A fitted model's guesses (not calculations)

Task: estimate the ML-r²SCAN+rVV10 result for triclinic B$_{2}$C$_{4}$N$_{2}$H$_{4}$SP$_{2}$ in P$\bar{1}$, triclinic.
Answer: mean electron effective mass 2.33 electron masses